* Co17Al15 in Fm-3m: ML-r2SCAN meta-GGA plasma frequency 3.02 eV
* TiO2(110) (P42/mnm)/trigonal Si3N4(10-10) stack: ML-r²SCAN+rVV10 with HSE06 band edges valence offset (film less substrate) -1.36 eV
* BiSc3O6 in Ia-3, (111) surface: ML-r2SCAN meta-GGA ionization potential 5.15 eV
* IrLa in P4/mmm, (101) surface: ML-RPBE adsorption energy of O by RPBE -1.17 eV
* intermetallic Zr4In6RuAl in P-3m1: ML-r2SCAN meta-GGA predicted band gap 0.00 eV
* hexagonal NbSe2(0001) contact to orthorhombic InSbS3(001): ML-r²SCAN+rVV10 with HSE06 band edges (remark: this method failed a lab check) electron barrier 1.21 eV
* ZrV3N4 (zirconium vanadium nitride) in Pm-3m: ML-r2SCAN meta-GGA bulk modulus 256 GPa
* trigonal CuScS2(11-20)/orthorhombic Y3TaO7(010) interface: ML-r²SCAN+rVV10 (remark: this method failed a lab check) work of separation 1.16 J/m²
* Sr5Ge3/4H-SiC(0001) interface: ML-r²SCAN with HSE06 band edges (remark: this method failed a lab check) electron barrier 1.02 eV
* Zr3GeSn in Cmc21: ML-r2SCAN meta-GGA shear modulus 66 GPa
* Hg7P6Br4 in P21/c, (001)-oriented surface: ML-r2SCAN meta-GGA ionization potential 6.12 eV
* intermetallic ScZn in Pm-3m, (211)-oriented surface: ML-r²SCAN+rVV10 work function 3.60 eV
* amorphous 65SiO2–25La2O3–10TiO2 (mol%): ML-HSE06 hybrid DFT (remark: a learned potential made the glass) predicted gap with tail states 5.07 eV
* LaSc2Rh in Pnma, (021) surface: ML-r2SCAN meta-GGA surface energy 1.12 J/m²
* ScCo on InAlP2(001): ML-r2SCAN meta-GGA interface energy -0.43 J/m²
* amorphous 79SiO2–21HfO2 (mol%): ML-r²SCAN+rVV10 (remark: a learned potential made the glass) density 3.44 g/cm³